| compound | functional | remark | work of interfacial separation [J/m²] |
|---|---|---|---|
| GdAlO3 (100) [Pnma]/TiIr3 (100) [Pm-3m] stack | ML-r2SCAN+rVV10 | this method failed a lab check | 2.74 |
| Cm AlGa3N4(010) [wurtzite (11-20)] on F-43m ZnTe(110) | ML-r2SCAN+rVV10 | this method failed a lab check | 0.60 |
| Fm-3m CoSi2(110) on R-3m RbSmS2(10-14) | ML-r2SCAN+rVV10 | this method failed a lab check | 0.82 |
| Co2MnSi (110) [Fm-3m]/Ge (100) [Fd-3m] stack | ML-r2SCAN+rVV10 | this method failed a lab check | 2.52 |
| RbLuSe2 (0001) [R-3m]/Cr2O3 (0001) [R-3c] stack | ML-r2SCAN+rVV10 | this method failed a lab check | 0.47 |
| Pnma PtSi(011) on Pm-3n Cr3Si(110) | ML-r2SCAN+rVV10 | this method failed a lab check | 4.33 |
| Pna21 CdP2(100) on Ima2 Ca2Al2O5(110) | ML-r2SCAN+rVV10 | this method failed a lab check | 1.00 |
| Ni3Se2 (10-11) [R32]/CaZn2As2 (10-11) [P-3m1] stack | ML-r2SCAN+rVV10 | this method failed a lab check | 0.73 |